Machine-learning estimates, not calculations

At the estimated DFT-HSE06 level, Mg on C's site next to interstitial F in 4H-SiC in P63mc shows a binding energy (positive if they attract) (between neutral defects) of 3.18 eV. According to ML-DFT-HSE06, the complex formed by a C atom occupying a S lattice site and the vanadium interstitial in tungstenite (WS<sub>2</sub>) in P6<sub>3</sub>/mmc has a binding energy (positive if they attract) (Fermi level at the valence band's top) of 1.62 eV. According to ML-DFT-HSE06, the (Sn<sub>In</sub>–H<sub>i</sub>) defect complex in InGaZnO<sub>4</sub> in P2/m (ordered alloy phase) has a binding energy (positive if they attract) (Sn_In(+1) + H_i(+1) → Sn_In–H_i(+2)) of -0.39 eV. At the estimated DFT-HSE06 level, N on O's site next to Ti on Al's site in rhombohedral LaAlO3 in R-3c shows a binding energy (positive if they attract) (N_O(-1) + Ti_Al(+1) → N_O–Ti_Al(0)) of 0.52 eV. According to surrogate DFT-HSE06, the (Y<sub>Zr</sub>–Mn<sub>i</sub>) defect complex in monoclinic ZrO<sub>2</sub> in P2<sub>1</sub>/c has a binding energy (positive if they attract) (between neutral defects) of 3.38 eV. According to ML-DFT-HSE06, the (As<sub>O</sub>–V<sub>Hf</sub>) defect complex in HfO<sub>2</sub> in Pca2<sub>1</sub> has a binding energy (positive if they attract) (As_O(+1) + v_Hf(-4) → As_O–v_Hf(-3)) of 2.78 eV. According to ML-estimated DFT-HSE06, the (In<sub>Al</sub>–Te<sub>O</sub>) defect complex in theta-Al<sub>2</sub>O<sub>3</sub> (remark: shallow levels aren't counted) has a transition level above valence band (+4/+3) of 0.28 eV. According to ML-predicted DFT-HSE06, Nb on In's site next to S on O's site in bixbyite In2O3 in Ia-3 has a binding energy (positive if they attract) (between neutral defects) of -0.07 eV.